Properties predicted by machine learning for known or invented materials (not simulated directly)

Within ML-r2SCAN, a neutral missing oxygen atom in Sc6SeO12 (#148) (O-rich) is found to have a defect formation energy of 2.36 eV.